Properties predicted by machine learning for materials that may not exist (not calculations).

formula & symmetry & system & theory & remark & result \\
\hline
Ca$_{2}$Rh$_{2}$Y & Immm, no. 71 & - & ML-r²SCAN & - & rms band velocity at the Fermi level 5.53 ×10⁵ m/s \\
Au$_{5}$Ru$_{4}$In & P4/mmm, no. 123 & - & ML-r²SCAN & - & wavelength of the dip in reflectivity 471 nm \\
TlMnP$_{4}$O$_{12}$ & C2/m, no. 12 & - & ML-r²SCAN+U and HSE06 & - & total intensity of the IR-active modes 14675 km/mol \\
ZnSnP$_{4}$O$_{12}$ & C2/c, no. 15 & - & ML-r²SCAN & - & first-moment Debye temperature 961 K \\
KUAsO$_{6}$ & Imma, no. 74 & - & ML-r²SCAN shifted to the HSE06 gap & - & ideal solar cell efficiency for a 0.5 μm thick absorber with direct absorption only 0.3 % \\
Zr2N2Te & P-3m1 & - & ML-r²SCAN & - & elastic modulus (E) 185 GPa \\
TaRuRhNi & Pmmm, no. 47 & - & ML-r²SCAN & - & elastic stiffness constant C$_{11}$ 385 GPa \\
Tl$_{2}$SnTeS$_{2}$ & Cmcm, no. 63 & - & ML-r²SCAN+rVV10 & - & predicted minimum direct band gap 1.12 eV \\
Hf3YSn12 & P4/mmm & - & ML-r²SCAN & - & ε$_{2}$^inter(1 eV) 42.7 \\
Ge$_{4}$S$_{3}$Se & R3m, no. 160 & T/K = 300 & ML-r²SCAN+rVV10 & - & lattice thermal conductivity 3.37 W/mK \\
Ba2NbSbO6 & C2/m & Si on Sb's site, in the growth that favours it most & ML-r²SCAN with HSE06 band edges & further charges may be stable & defect formation energy of the +1 charge state for E$_{F}$ at the valence band edge 0.56 eV \\
Pd$_{4}$In$_{2}$SiSb & Fmmm, no. 69 & - & ML-r²SCAN & - & CIELAB lightness 82.0 \\
Dy$_{3}$VO$_{7}$ & C222$_{1}$, no. 20 & - & ML-r²SCAN shifted to the HSE06 gap & - & birefringence at 589 nm 0.081 \\
FrRb4H5 & C2/m & - & ML-r²SCAN+rVV10 shifted to the HSE06 gap & - & birefringence in the long-wavelength limit 0.0051 \\
Mg$_{14}$PdZr & Cmcm, no. 63 & - & ML-r²SCAN & - & ε$_{2}$^inter(1.25 eV) 50.5 \\
TaNbPtTi & P4mm, no. 99 & - & ML-r²SCAN & - & volume 16.8 Å³/atom \\
MgSi$_{2}$Se$_{5}$ & I$\bar{4}$2d, no. 122 & - & ML-r²SCAN & - & zero-point vibrational energy (ZPVE) 38.2 meV atom⁻¹ \\
Li$_{2}$ZnPdS$_{4}$ & I$\bar{4}$2m, no. 121 & T/K = 300 & ML-r²SCAN & - & frequency ω at which the normalized cumulative κ$_{L}$ reaches 90% 120 cm-1 \\
Ba$_{4}$Se$_{2}$ClBr & P2/m, no. 10 & - & ML-r²SCAN+rVV10 & - & predicted fundamental gap including spin–orbit effects 0.00 eV \\
GaScO$_{2}$Te & P2$_{1}$/m, no. 11 & - & ML-r²SCAN & - & highest long-wavelength LO phonon frequency ω$_{LO}$ 652 cm-1 \\
Nb4WSi3 & P-6m2 & - & ML-r²SCAN & - & ε$_{2}$^inter(1 eV) 40.5 \\
Zn(SeO$_{4}$)$_{2}$ & P1, no. 1 & - & ML-r²SCAN+U & - & hole DOS effective mass 11.8 m₀ \\
AlSbO$_{4}$ & Cm, no. 8 & T/K = 300 & ML-r²SCAN & - & lattice thermal conductivity along the c axis 29.9 W/mK \\
AgCu$_{2}$InF$_{8}$ & P1, no. 1 & - & ML-r²SCAN+U and HSE06 & - & refractive index 1.587 \\